Neural-network predictions for known or invented materials (not simulated directly)

ZrSi$_{39}$C$_{40}$ [Pm] by ML-r²SCAN -> high-frequency dielectric constant ε$_{∞}$ (r2SCAN) 6.8
a-SiO$_{2}$/a-HfO$_{2}$ interface with P–V oxide interlayer (cation ratio 75:25) by ML-r²SCAN (remark: a learned potential made the glass; this method failed a lab check; the HfO2 is largely crystalline) -> threshold voltage shift -0.46 V
C$_{9}$H$_{3}$FMn$_{2}$O$_{6}$ [C2/c], F vacancy (V$_\text{F}$) diffusion, ion charge: -1, path: the easiest by ML-r2SCAN+rVV10 on a learned potential's paths -> migration barrier E$_{m}$ 1.2 eV
SnZr$_{3}$C [Pm$\bar{3}$m] by ML-PBEsol+SOC -> intrinsic resistivity at 300 K 64 μΩ cm
ordered Mg$_{0.125}$Cd$_{0.875}$O [P3m1] by an ML model of an optimally tuned hybrid with spin-orbit coupling -> estimated band gap 1.7 eV
Al$_{3}$In$_{4}$N$_{7}$ [P3], V$_\text{Al}$ defect by ML-DD-RSH-CAM (remark: further charges may be stable) -> (1-/0) thermodynamic transition level above the valence band edge 2.1 eV
Sm2MgSnO6 [P21/c] by ML-r²SCAN -> static dielectric constant κ 17
BiCr3(BO3)4 [R32] by ML-r2SCAN+U+rVV10 -> compression modulus 193 GPa
Al$_{6}$In$_{2}$MgAs$_{8}$Te [Cmc2$_{1}$] by ML-r²SCAN -> isotopically pure average lattice thermal conductivity at 300 K (r2SCAN, BTE) 15 W m⁻¹ K⁻¹
SnCa$_{2}$Te$_{3}$ (01$\bar{1}$) [P1] by ML-r2SCAN+rVV10 -> ionization energy 4.6 eV
NaCuMnSe2 [P3m1], Ho on Na's site, in the growth that favours it most by ML-r2SCAN+rVV10 with HSE06 band edges (remark: further charges may be stable) -> defect formation energy with E$_{F}$ halfway between the VBM and CBM 2.2 eV
Ta$_{4}$HfSc$_{3}$Ba$_{8}$O$_{24}$ [Pm$\bar{3}$m], V$_\text{O}$ (q = 0) defect, under oxygen-rich conditions by ML-r²SCAN -> E$_{form}$ 7.0 eV